# Properties predicted by machine learning for materials that may not exist (not simulated directly)

GaBaF6 (space group P-1) was studied in ML-r2SCAN+U, with HSE06's ε∞, where its static dielectric constant ε0 equals 9.

monolayer arsenene/Os(10-10) was studied in ML-r2SCAN+rVV10 with HSE06 band edges (remark: this method failed a lab check), where its n-type barrier height equals 1.0 eV.

O6 Sr1 Te1 Ti1 (space group P312, no. 149) (temperature: 300) was studied in ML-r²SCAN, where its directionally averaged lattice thermal conductivity κl at room temperature for a monoisotopic composition (Peierls–Boltzmann equation, r2SCAN) equals 6 W/(m K).

Within ML-r2SCAN+rVV10, Cs3 Mo2 Na1 S8(0001) (space group P-3m1, no. 164) is found to have a surface formation energy of 0.2 J/m^2.

F7 Hf1 Lu1 (space group P21/c, no. 14) was studied in ML-r²SCAN, where its compression modulus equals 68 GPa.

In1 Li2 O4 Rh1 (space group P-1, no. 2) (at a temperature of 300 K) was studied in ML-r²SCAN, where its lattice thermal conductivity κ_pure of isotopically pure material equals 4 W/(m K).

Zn and Ba on each other's sites in Ba4Zn (space group I4/mmm) (charge: 0) was studied in ML-r²SCAN, where its formation energy of a close antisite pair equals 1.8 eV.

rhenium in nickel at 750 K was studied in ML-r²SCAN, where its Gibbs energy of GB segregation equals -0.2 eV.

amorphous As48Sc31Mg21 oxide was studied in an ML model of a learned potential, where its mass density equals 3.7 g/cm³.

Within ML-HSE06, Al12 K3 N10 O4 (space group P-42m, no. 111) is found to have a predicted band-gap energy of 0.0 eV.

Within an ML model of a dielectric-dependent hybrid + spin-orbit coupling, Sr0.5Pb0.5Zr0.5Sn0.5O3/Ca0.5Pb0.5SnO3 (substrate: KTaO3(001)) (remark: this method failed a lab check) is found to have a valence band step from the second layer to the first layer of -0.1 eV.

Zn0.0625Mg0.9375S/AlP on In0.25Ga0.75P(110) was studied in ML-HSE06 + spin-orbit coupling (remark: this method failed a lab check), where its conduction band step from the first layer to the second layer equals -0.5 eV.

Within ML-r²SCAN, Al2 Li3 O12 P3 (space group R-3, no. 148) is found to have a conduction-band effective mass of 0.6 m_0.

a-Sr18.6Ti13.4Si5.5Te2O60.5 was studied in ML-r2SCAN+rVV10 (remark: a learned potential made the glass), where its formation energy per atom (E_form) equals -3.2 eV/atom.

As1 Bi1 Hg1 (space group Pmn21, no. 31) was studied in ML-HSE06, where its predicted band-gap energy equals 0.0 eV.

Within ML-r2SCAN+rVV10, a-Te23.8Al8.6Ta2.1O65.6 (remark: a learned potential made the glass) is found to have a mass density of 5.2 g/cm³.